However they are worded, all statements below give machine-learned estimates of the named method's results, not calculations or measurements. Some random noise has been added.

Applied to CaZrO3 (001) covered first with fluorine at 8.7 atoms per nm² and then with W (110) (remark: this method failed a lab check: a work of adhesion's change between two substrates), ML-estimated r2SCAN+rVV10 gives the relaxed separation energy per unit area as 2.21 J/m².
The ML-estimated r2SCAN+rVV10 prediction for the work of separation of Ta (110) deposited over 4.1 carbon atoms per square nanometre on polar orthorhombic hafnia-structured HfO2 (110) (remark: this method failed a lab check: a work of adhesion's change between two substrates) is 2.0 J/m².
For the interface between Tl (0001) and Al-ended AlB2 (0001) containing carbon at a coverage of 3/4 ML (remark: not checked against measurements), ML-estimated r2SCAN gives the relaxed interfacial work of separation as about 1.01 J/m².
For α-cristobalite-structured SiO2 (101) covered first with chlorine at 0.27 monolayer coverage and then with W (110) (remark: this method failed a lab check: a work of adhesion's change between two substrates), the relaxed film-substrate work of separation at the ML-estimated r2SCAN+rVV10 level of theory is about 0.3 J/m².
This section concerns RuAl (110) on LaScO3 (001) with fluorine at a coverage of 0.56 ML between them (remark: not checked against measurements), whose relaxed interfacial work of separation in ML-estimated r2SCAN is about 1.22 J/m².
The ML-estimated r2SCAN+rVV10 relaxed work of separation (cost per unit area of detaching the film, with the impurity on the more favourable face) for the interface between Fe (110) and NiGe (210) containing a sheet density of 1.2e15 oxygen atoms per cm² (remark: this method has passed no lab check, and failed one on pairs that react) is 1.31 J/m².
For MgF2 (110) coated with Ag (001), with 12.1 hydrogen atoms per square nanometre at the boundary (remark: not checked against measurements), the work of separation expected from ML-estimated r2SCAN is 0.26 J/m².
The ML-estimated r2SCAN functional places the separation energy per unit area (after relaxation, impurity kept on the side that minimizes the energy) for the Sn (100)/NbO (110) stack with 3/4 ML of boron between the layers (remark: not checked against measurements) at 1.12 J/m².
Going by ML-estimated r2SCAN+rVV10, the interfacial work of separation (both surfaces relaxed, impurity retained by the one that binds it more strongly) for an overlayer of Rh (111) on PdCoO2 (01-12) with a sheet density of 1.2e15 chromium atoms per cm² at the buried interface (remark: this method has passed no lab check, and failed one on pairs that react) should be about 3.8 J/m².
Turning to TiAl (101) deposited over 8.8 nitrogen atoms per square nanometre on Ta2C (01-12) (remark: not checked against measurements), the ML-estimated r2SCAN relaxed separation work (lower of the values for leaving the impurity on the film or on the substrate) amounts to 2.76 J/m².
Going by ML-estimated r2SCAN+rVV10, the relaxed work of adhesion for a layer of Au (111) on a substrate of Nb2O5 (111) with 7.9 atoms of chlorine per square nanometre sandwiched between them (remark: this method failed a lab check: a work of adhesion's change between two substrates) should be 0.57 J/m².
What does ML-estimated r2SCAN+rVV10 give for the relaxed interfacial work of separation of an overlayer of Cu (001) on ZnO (10-10) with 0.50 ML of nitrogen at the buried interface (remark: this method failed a lab check: a work of adhesion's change between two substrates)? about 0.7 J/m².
With exchange and correlation described by ML-estimated r2SCAN, the work of separation for Sb (0001) on B-ended ScB2 (11-21) with 2.9 hydrogen atoms per square nanometre between them (remark: not checked against measurements) is about 0.7 J/m².
With the ML-estimated r2SCAN+rVV10 functional, the relaxed separation work for Ag (111) on Ti2N (101) with 7.0 sulfur atoms per square nanometre between them (remark: this method has passed no lab check, and failed one on pairs that react) works out to 1.1 J/m².
Evaluating the interfacial work of separation for Ag (001) on SnO2 (101) with 9.2e14 hydrogen atoms per square centimetre between them (remark: this method failed a lab check: a work of adhesion's change between two substrates) with ML-estimated r2SCAN+rVV10 gives 0.7 J/m².
